The following values are all machine-learning estimates of the named functional's results, rather than calculations or measurements. Some random noise has been added.

The ML-predicted DFT-HSE06 result for the E_bind (energy cost of separating the pair) for neutral defects of a substitutional B impurity at the Ge site neighboring vanadium at an interstitial site in zinc-blende Si0.5Ge0.5 (ordered alloy phase) is about 1.2 eV.
For interstitial Li at the interface between Sc (hcp) and SiGe(110) (remark: an idealized interface), we find the ML-predicted DFT-r2SCAN segregation energy (best interface site versus semiconductor bulk, negative values favour pile-up) to be -0.72 eV.
With ML-predicted DFT-HSE06, the binding energy (positive if they attract) (between neutral defects) for a pair made of interstitial Mo and substitutional Sc on the Ge site in rutile GeO2 is 4.01 eV.
Method: ML-predicted r2SCAN+rVV10; property: relaxed separation work; structure: the K(110)-on-Si-terminated La₂SiO₅(010) (X1 oxyorthosilicate structure) interface carrying 11.3 F atoms per square nanometre (remark: this method failed a lab check: a work of adhesion's change between two substrates); value: about 0.29 J/m2.
The ML-predicted DFT-r2SCAN segregation energy per dopant atom for VSi₂ on Ge(111) with an interstitial Nb atom at the interface (remark: an idealized interface) is -3.0 eV.
